Estimates, from a fitted model

Columns: ML-estimated energy gap [electron-volts]; ML-estimated hardness [GPa]; ML-estimated bulk modulus B [GPa]
Y₄Ge₃S₁₂: 2.63 3.12 51
P-421m ErNaTe2: 2.14 1.36 32.1
CaGdCoO₄: 2.44 7.3 144
KGe₂As₃: 0.98 2.93 27.1
Ba₃Sm₂Ti₆SO₁₇: 2.70 7.0 127
tetragonal Al₂FeS₄ (I-4, tetragonal): 2.29 3.56 51
FeBi(SnO3)3: 2.30 8.8 176
Ga0.1Sc0.9AuS2: 2.02 2.43 71
K2Ba3C3O9F2: 6.10 2.24 49.0
YRhTeO₆: 2.48 8.6 155
Ca₅B₃O₉Br: 5.86 5.4 86
As4EuFe2GaO16: 2.68 7.1 85
CsCeS₃: 2.26 2.13 37.5
Sr₆Ge₃Se₉Br₄Cl₂: 2.44 1.79 31.1
Al₀.₉₅Ga₀.₀₅P: 2.49 7.1 88
Tb₃GaSe₆: 1.96 3.58 64
Li₂S₀.₉₉Se₀.₀₁O₄: 7.88 2.45 40.5
Zn₂InAgS₄: 2.28 2.18 63
Hg₃PTe₄I: 1.68 0.88 23.4
Cs₂Cd₂Te₃: 2.44 0.85 17.7
Rb₄Sn₃HgCl₁₂: 2.64 0.73 16.2
Ba₀.₉Mg₀.₁PdCl₄: 2.16 1.31 24.0
CsZnBrO₄: 4.90 1.86 22.7
MnCl₂(OSe)₂: 2.60 1.79 23.3
CaMg₂P₂: 2.15 4.76 58
RbLa(TeO₃)₂: 3.70 3.08 35.8
Ce(InTe2)3: 0.67 1.64 31.6
CuIrClO₂: 1.14 4.32 84
BaAgBiS3: 1.42 1.36 40.7
Na1.2Rb0.8PtSe2: 1.50 1.46 33.2
SF₃.₆Cl₀.₄: 5.79 0.72 6.8
Sr₂HgS₃: 2.60 1.73 49.0